Within ML-DFT (r2SCAN), an isolated Zn solute atom in cubic Cu [Fm-3m, no. 225] is found to have a solution energy relative to the elemental solute of -0.26 eV.